Neural-network predictions for materials that may not exist:

ML-DFT (r2SCAN) predicts that Y3FeAlSe7 (space group P63, hexagonal) (remark: without LO-TO splitting) has an ω_max(Γ) of 385 1/cm.